However they are worded, all statements below give machine-learned estimates of the named method's results, not calculations or measurements. Some random noise has been added.

[estimated HSE06] The binding energy (positive if they attract) (between neutral defects) for a Cu–C defect pair (Cu_Ge–C_i) in zincblende SiGe (ordered mixed crystal) is about 2.3 eV.
Method: estimated HSE06; property: binding energy of the added interstitial; structure: an extra Zn atom between lattice sites held at a vacancy whose nearest neighbours include two P in diamond cubic Si (remark: all defects neutral); value: 4.7 eV.
The short answer is that the estimated HSE06 binding energy E<sub>b</sub> for neutral defects (positive means attraction) for the (Cu<sub>Ge</sub>–Li<sub>Ge</sub>) defect complex in zinc-blende Si<sub>0.5</sub>Ge<sub>0.5</sub> (an ordered alloy) is 1.1 eV.
Question: For an interstitial Ti atom attached to a monovacancy with three Zn substituted in its first shell in diamond cubic Si (Fd-3m), what is the capture energy (drop in energy on adding one neutral interstitial to the neutral cluster) in estimated HSE06? Answer: 2.1 eV.
The estimated HSE06 number for the complex binding energy (neutral defects, > 0 is attractive) of the niobium interstitial neighboring titanium at a substitutional site (Nb_{i}–Ti_{Si}) in Si is 1.29 eV.
